Rough figures, taken from calculations and perturbed at random

{"formula": "wurtzite GaN", "sg": "P63mc", "case": "Mn on Ga's site next to a vacancy of Ga", "xc": "approximate HSE06", "depth of the -1/-2 level below the CBM [eV]": 1.34}
{"formula": "wurtzite AlN", "case": "S_N-S_N complex", "xc": "approximate HSE06", "transition level below conduction band (+2/+1) [eV]": 0.54}
{"formula": "diamond cubic Si", "sg": "Fd-3m", "case": "As_Si-Sb_Si pair", "xc": "approximate HSE06", "+2/+1 thermodynamic level below the CBM [eV]": 0.35}
{"formula": "quartz (SiO2)", "sg": "P3221", "case": "magnesium substituting for silicon beside an As_Si substitution", "xc": "approximate HSE06", "remark": "As_Si–Mg_Si(-3) has rearranged away from the named sites; the host may rearrange around As_Si–Mg_Si(-3); As_Si–Mg_Si(-3) may not be converged", "transition level below conduction band (-1/-3) [eV]": 0.87}
{"formula": "α-Al2O3", "case": "Mg at an Al site", "xc": "approximate HSE06", "ε(0/-1) measured down from the conduction band edge [eV]": 7.95}